Estimates for ideal, clean interfaces

titanium nitride (001) coating on rhombohedral MoB2-type molybdenum diboride (10−14); ML-predicted r²SCAN+rVV10 (remark: this method has passed no lab check, and failed one on pairs that react); interfacial work of separation 2.09 J m-2
pyrite-type ruthenium ditelluride (100)/tetragonal barium orthostannate (001); ML-predicted r²SCAN+rVV10; interfacial work of separation 0.39 J m-2
tetragonal Ta4N5 (001)/tetragonal TiAlN2 (001) [rock salt (100)]; ML-predicted r²SCAN+rVV10; interfacial work of separation 2.47 J m-2
C2/m NbAs2(001) on Fm-3m Ar(100); ML-predicted r²SCAN+rVV10 (remark: this method failed a lab check: work of separation); interfacial work of separation 0.18 J m-2
P213 PtAl(110) on P213 RhSi(100); ML-predicted r²SCAN+rVV10; interfacial work of separation 3.01 J m-2
hexagonal Pt2Ge (10-11)/hexagonal yttrium diboride (10-11); ML-predicted r²SCAN+rVV10; interfacial work of separation 3.46 J m-2
I41/amd WB(001) on P-62m Pd2Si(10-10); ML-predicted r²SCAN+rVV10; interfacial work of separation 3.48 J m-2
P-421c Pd4S(100) on Cmc21 Bi2SiO5(110); ML-predicted r²SCAN+rVV10 (remark: this method failed a lab check: work of separation); interfacial work of separation 1.31 J m-2